Neural-network predictions for materials that may not exist.

When amorphous Si70Pt24B6 oxide is calculated with ML-r2SCAN+rVV10 (remark: a learned potential made the glass), the tensile modulus is 61 GPa.

When amorphous SiMgOx (Si:Mg = 60:40) is calculated with ML-r2SCAN+rVV10 (remark: a learned potential made the glass), the tensile modulus is 86 GPa.

We ran ML-r2SCAN+rVV10 on amorphous Al-La-Hf-O-N (cation ratio Al:La:Hf = 74:18:8, N/(N+O) = 0.46) (remark: a learned potential made the glass) and found that its tensile modulus is 147 GPa.

When amorphous TeLaOx (Te:La = 79:21) is calculated with ML-r2SCAN+rVV10 (remark: a learned potential made the glass), the tensile modulus is 43.9 GPa.

When amorphous In–Ga–Te (44 at.% In, 16 at.% Ga and 40 at.% Te) is calculated with ML-r2SCAN+rVV10 (remark: a learned potential made the glass), the tensile modulus is 34.4 GPa.

When amorphous SiZnWOx (Si:Zn:W = 60:27:13) is calculated with ML-r2SCAN+rVV10 (remark: a learned potential made the glass), the tensile modulus is 55 GPa.

We ran ML-r2SCAN+rVV10 on amorphous Si-Sr-Ti-O-N (cation ratio Si:Sr:Ti = 60:24:16, N/(N+O) = 0.11) (remark: a learned potential made the glass) and found that its tensile modulus is 77 GPa.

We ran ML-r2SCAN+rVV10 on amorphous TePbOx (Te:Pb = 84:16) (remark: a learned potential made the glass) and found that its tensile modulus is 38.8 GPa.

We ran ML-r2SCAN+rVV10 on amorphous Ag–Te–Se (2 at.% Ag, 70 at.% Te and 28 at.% Se) (remark: a learned potential made the glass) and found that its tensile modulus is 18.8 GPa.

When amorphous NaZnHfOx (Na:Zn:Hf = 43:39:18) is calculated with ML-r2SCAN+rVV10 (remark: a learned potential made the glass), the tensile modulus is 68 GPa.

When amorphous ZrAlPbLaOx (Zr:Al:Pb:La = 73:12:8:7) is calculated with ML-r2SCAN+rVV10 (remark: a learned potential made the glass), the tensile modulus is 121 GPa.

When amorphous Ge–Te–Se (19 at.% Ge, 43 at.% Te and 38 at.% Se) is calculated with ML-r2SCAN+rVV10 (remark: a learned potential made the glass), the tensile modulus is 16.7 GPa.

When amorphous BHfOx (B:Hf = 80:20) is calculated with ML-r2SCAN+rVV10 (remark: a learned potential made the glass), the tensile modulus is 52.0 GPa.

When Mo–Fe–Zr–W glass (46 at.% Mo, 29 at.% Fe, 15 at.% Zr and 10 at.% W) is calculated with ML-r2SCAN meta-GGA (remark: a learned potential made the glass; the modulus is about 15% above a fully relaxed glass's), the tensile modulus is 130 GPa.

When amorphous InGeZnOx (In:Ge:Zn = 70:19:11) is calculated with ML-r2SCAN+rVV10 (remark: a learned potential made the glass), the tensile modulus is 101 GPa.

When amorphous Si-Al-W-O-N (cation ratio Si:Al:W = 48:37:15, N/(N+O) = 0.39) is calculated with ML-r2SCAN+rVV10 (remark: a learned potential made the glass), the tensile modulus is 147 GPa.

We ran ML-r2SCAN+rVV10 on amorphous Ag–Se–S (22 at.% Ag, 52 at.% Se and 26 at.% S) (remark: a learned potential made the glass) and found that its tensile modulus is 24.0 GPa.

We ran ML-r2SCAN+rVV10 on amorphous Ge–Te–S (24 at.% Ge, 34 at.% Te and 42 at.% S) (remark: a learned potential made the glass) and found that its tensile modulus is 17.2 GPa.

When amorphous B–C (26 at.% B and 74 at.% C, density 2.712 g/cm³) is calculated with ML-r2SCAN+rVV10 (remark: a learned potential made the glass), the tensile modulus is 453 GPa.

When amorphous Ti–W–Si–P (9 at.% Ti, 9 at.% W, 69 at.% Si and 13 at.% P) is calculated with ML-r2SCAN meta-GGA (remark: a learned potential made the glass; the modulus is about 15% above a fully relaxed glass's), the tensile modulus is 116 GPa.

When amorphous tin gallium indium oxide (Sn0.61Ga0.29In0.1O1.805) is calculated with ML-r2SCAN+rVV10 (remark: a learned potential made the glass), the tensile modulus is 129 GPa.

When amorphous niobium tantalum oxide (Ta/(Nb+Ta) = 0.46) is calculated with ML-r2SCAN+rVV10 (remark: a learned potential made the glass), the tensile modulus is 75 GPa.

When amorphous InSnWOx (In:Sn:W = 64:21:15) is calculated with ML-r2SCAN+rVV10 (remark: a learned potential made the glass), the tensile modulus is 100 GPa.

We ran ML-r2SCAN+rVV10 on amorphous HfYOx (Hf:Y = 81:19) (remark: a learned potential made the glass) and found that its tensile modulus is 144 GPa.